Output of a DFT surrogate for materials that may not exist.

With ML-r²SCAN, we obtain for rhombohedral Nb3CrMn8 in R3m a transverse sound speed of 3.53 km/s.